Approximate values from a learned model for possibly hypothetical materials:

Calculations on RbMgBO$_{3}$ (P2$_{1}$3) with ML-r2SCAN yield an estimated energy gap of 5.03 eV. Calculations on Y2RuO6 (P-1) with ML-r2SCAN yield a high-frequency dielectric constant ε$_{∞}$ (r2SCAN) of 6.65. Calculations on C$_{8}$H$_{14}$N$_{6}$S$_{2}$In (P$\bar{1}$) with ML-r2SCAN+rVV10 yield an effective hole mass of 10.1 m₀. Calculations on Rb$_{2}$TeOF$_{4}$ (Cmcm) with ML-r2SCAN yield a CBM effective mass of 2.02 m₀. With ML-r2SCAN, we obtain for a (111)-oriented surface of Pd$_{6}$InBi (Pm$\bar{3}$) a surface formation energy of 1.24 J/m². Calculations on Sc$_{2}$ZrRe$_{3}$Ti$_{3}$ (Pnma) with ML-r2SCAN yield a heat of formation of -0.24 eV atom⁻¹. Calculations on a V$_{K}$ center in KYRuH$_{6}$ (F$\bar{4}$3m) with ML-r2SCAN+rVV10 with HSE06 band edges (remark: further charges may be stable) yield an E(+1/0) - E$_{VBM}$ of 1.00 eV. With ML-r2SCAN, we obtain for NaNiSi2O6 (C2/c) (remark: without LO-TO splitting) a maximum zone-center phonon frequency (no LO-TO splitting) of 1040 cm⁻¹. Calculations on amorphous In51Ge28Ni21 oxide with ML-r2SCAN (remark: a learned potential made the glass) yield a static dielectric constant of 13.4. Calculations on a Pt$_{3}$Ta/a-SiO$_{2}$ gate stack with ML-r2SCAN (remark: a learned potential made the glass; this method failed a lab check) yield an effective work function of 4.69 eV. Calculations on a (10$\bar{1}$1)-oriented surface of Zr$_{3}$TiO$_{6}$ (R3) with ML-r2SCAN yield a vacuum work function of 3.07 eV. Calculations on amorphous Si63La25Mg12 oxynitride with 12% N with an ML model of a learned potential yield a mass density ρ$_{m}$ of 3.65 g/cm³. Calculations on a-W$_{0.57}$Si$_{0.3}$Zr$_{0.08}$Ta$_{0.05}$O$_{2.59}$ with ML-r2SCAN (remark: a learned potential made the glass) yield a static dielectric constant of 8.4. Calculations on In0.5625Ga0.4375As0.75Sb0.25/In0.875Al0.125P on In0.625Al0.375As(001) with ML-HSE06 with spin–orbit coupling (remark: this method failed a lab check) yield a conduction band offset E$_{c}$(second layer) − E$_{c}$(first layer) of 0.42 eV. With ML-r2SCAN+rVV10 with HSE06 band edges, we obtain for a film of hexagonal BeO(10$\bar{1}$0) on rhombohedral SrZrN$_{2}$(10$\bar{1}$4) a valence band offset E$_{v}$(film) − E$_{v}$(substrate) of -3.52 eV. Calculations on TaGe$_{2}$ on Ge(001) with ML-r2SCAN yield a γ$_{int}$ of 1.26 J/m².